Surrogate-model predictions (not simulated directly)

Compound & Theory & Remark & Work of separation [J/m²] \\
\hline
bilayer Hf5P2Se4 & ML-r2SCAN+rVV10 & this method failed a lab check & 0.39 \\
two-layer CoP2O3Br2 slab & ML-r2SCAN+rVV10 & this method failed a lab check & 0.20 \\
bilayer ZrTeSe & ML-r2SCAN+rVV10 & this method failed a lab check & 0.29 \\
two-layer CoTe slab & ML-r2SCAN+rVV10 & this method failed a lab check & 0.37 \\
two-layer HgCdAsCl slab & ML-r2SCAN+rVV10 & this method failed a lab check & 0.37 \\
two-layer Li2Pt(OH)6 slab & ML-r2SCAN+rVV10 & this method failed a lab check & 0.72 \\
two-layer P2S3 slab & ML-r2SCAN+rVV10 & this method failed a lab check & 0.23 \\
two-layer Li2SeO3 slab & ML-r2SCAN+rVV10 & this method failed a lab check & 0.25 \\
two-layer CoSe2 slab & ML-r2SCAN+rVV10 & this method failed a lab check & 0.69 \\
two-layer TaTeI slab & ML-r2SCAN+rVV10 & this method failed a lab check & 0.29 \\
two-layer MnPLiO3 slab & ML-r2SCAN+rVV10 & this method failed a lab check & 0.33 \\
two-layer TaTe2 slab & ML-r2SCAN+rVV10 & this method failed a lab check & 0.41 \\